Na3Sn2AgSe6 [C2/m]
functional: ML-r2SCAN + spin-orbit coupling
conduction band spin-splitting energy: 0.0 meV

KYPdO$_4$ [Pbcm, No. 57]
functional: ML-r2SCAN + spin-orbit coupling
conduction band spin-splitting energy: 0.0 meV

ScInBr6 [C2]
functional: ML-r2SCAN + spin-orbit coupling
conduction band spin-splitting energy: 0.2 meV

Ba$_2$CdSeO$_6$ [Fm$\bar{3}$m, No. 225]
functional: ML-r2SCAN + spin-orbit coupling
conduction band spin-splitting energy: 0.0 meV

HfZrIr$_2$As$_2$ [Pm, No. 6]
functional: ML-r2SCAN + spin-orbit coupling
conduction band spin-splitting energy: 0.0 meV

K$_2$HfO$_3$ [Pnma, No. 62]
functional: ML-r2SCAN + spin-orbit coupling
conduction band spin-splitting energy: 0.0 meV

Rb$_2$GeP$_2$ [Ibam, No. 72]
functional: ML-r2SCAN + spin-orbit coupling
conduction band spin-splitting energy: 0.0 meV

LiBaInCl$_6$ [P$\bar{3}$1c, No. 163]
functional: ML-r2SCAN + spin-orbit coupling
conduction band spin-splitting energy: 0.0 meV